Predictions of a model fitted to DFT for real and hypothetical materials (not simulated directly).

* tetragonal Er7Lu8Rh16Yb in P4/mnc, tetragonal: ML-r2SCAN meta-GGA plasmonic quality −ε1/ε2 at 633 nm 0.6